# Approximate values from a learned model

| Crystal | Symmetry | System | Method | Remark | Result |
|---|---|---|---|---|---|
| CuSe2(010)/BeSiN2(120) | - | - | ML-r²SCAN+rVV10 with HSE06 band edges | this method failed a lab check | electron barrier 4.09 eV |
| a-Sr0.68Si0.2Sc0.12Ox | - | - | ML-r²SCAN | a learned potential made the glass | estimated gap with tail states 3.56 eV |
| NbCo5 | Cmmm | (111) surface | ML-r²SCAN | - | surface energy 2.62 J/m² |
| K2LiRhF6 | No. 225 | - | ML-r²SCAN | - | hole mass 10.1 m_e |
| CuAu(101)/GeO2(100) (rutile type) stack | - | - | ML-r²SCAN+rVV10 with HSE06 band edges | - | electron barrier -0.24 eV |
| amorphous SiO2/HfO2 with a mixed-oxide dipole layer (75% Li, 25% Mo) | - | - | ML-r²SCAN | a learned potential made the glass; this method failed a lab check; the HfO2 is largely crystalline | threshold shift -0.866 V |
| Ba4Sr13Nb3O23 | No. 12 | - | ML-HSE06 | - | estimated band gap 1.01 eV |
| TaNi2Te3 in bilayer form | - | - | ML-r²SCAN+rVV10 | this method failed a lab check | work of separation 0.354 J/m² |
| NbSe2–ML HfSe2 interface | - | - | ML-r²SCAN+rVV10 with HSE06 band edges | this method failed a lab check | electron barrier 0.88 eV |
| BaCu2S2(001)/GaF3(01-12) interface | - | - | ML-r²SCAN+rVV10 with HSE06 band edges | - | valence offset (film less substrate) 6.23 eV |
| PbGd2Sn4 | P2/m | - | ML-r²SCAN | - | bulk modulus 56 GPa |
| C2N2 | Pbca | (001) surface | ML-r²SCAN | - | ionization potential 9.29 eV |
| a-Se0.67Al0.18Te0.09As0.06 | - | - | ML-r²SCAN+rVV10 | a learned potential made the glass | density 4.26 g/cm³ |
| Sr14TiZn2Te7O39 | No. 4 | - | ML-r²SCAN | - | estimated band gap 2.78 eV |
| Gd5Si2Te2 | No. 64 | Gd_i diffusion, path: the easiest | ML-r²SCAN on a learned potential's paths | - | migration barrier 0.66 eV |
| aminophenazone (C13H17N3O) | No. 9 | (110)-oriented surface | ML-r²SCAN | - | surface energy 0.06 J/m² |
| Pr2Zn6Si3 | No. 189 | (20-21)-oriented surface | ML-r²SCAN | - | surface energy 1.18 J/m² |
| Sr(001)/molybdenum disilicide-structured WSi2(001) stack | - | - | ML-r²SCAN+rVV10 | this method failed a lab check | work of separation 2.05 J/m² |
| amorphous indium gallium tin oxide (Ga/(In+Ga+Sn) = 0.27, Sn/(In+Ga+Sn) = 0.23) | - | - | ML-r²SCAN+rVV10 | a learned potential made the glass | density 6.45 g/cm³ |
| Sr2BeF6 | No. 9 | (100)-oriented surface | ML-r²SCAN | - | ionization potential 8.42 eV |
| CsKO | No. 198 | - | ML-r²SCAN | without LO-TO splitting | highest zone-center phonon frequency 283 cm⁻¹ |
| Bi(SeO3)Cl | No. 2 | - | ML-r²SCAN | - | mean electron effective mass 1.05 electron masses |
| a-N0.58Al0.26H0.16 (2.559 g/cm3) | - | - | ML-r²SCAN | a learned potential made the glass | static dielectric constant 8.6 |
| Zr2B2Se | R-3m | - | ML-r²SCAN | - | resistivity at 300 K 17.4 μΩ cm |
| Hf9Ti4C6N2 | No. 127 | - | ML-r²SCAN | - | shear modulus 140 GPa |
| Sc2Zr2S | P63/mmc | (10-11) surface | ML-r²SCAN | - | work function 3.43 eV |
| a-SmO1.09N0.27/ML WSe2 | - | - | ML-r²SCAN with hybrid band edges | a learned potential made the glass; this method failed a lab check; 4f levels left out | electron barrier 2.17 eV |
| scandium tantalate (ScTaO4) | No. 109 | O vacancy (Va_O) diffusion, ion charge: -2, path: the easiest | ML-HSE06 on a learned potential's paths | - | migration barrier 1.12 eV |
| SiRu3W3Se2O20 | No. 15 | - | ML-r²SCAN | - | static dielectric constant 15.6 |
| Nb2Se(001)/Ca2ZnN2(001) | - | - | ML-r²SCAN+rVV10 with HSE06 band edges | this method failed a lab check | electron barrier 0.82 eV |
| Tl6Mg2O7 | P21/c | - | ML-r²SCAN+U | - | shear modulus 23.5 GPa |
| ScNi2Ga/Ge(001) metal-semiconductor junction | - | - | ML-r²SCAN with HSE06 band edges | this method failed a lab check | electron barrier 0.29 eV |